Tl4LiS2 (Cmcm) by ML-DFT-r2SCAN → small-sphere absorption in water over the 400–700 nm range 12.7 μm²/μm³
Zr3SeSbS (P-3m1) by ML-DFT-r2SCAN → small-sphere absorption in water over the 400–700 nm range 21.0 μm²/μm³
H2Y3Ag4 (P-3m1) by ML-DFT-r2SCAN → small-sphere absorption in water over the 400–700 nm range 32.4 μm²/μm³
Ca3Ag2Sn4 (C2/m) by ML-DFT-r2SCAN → small-sphere absorption in water over the 400–700 nm range 13.8 μm²/μm³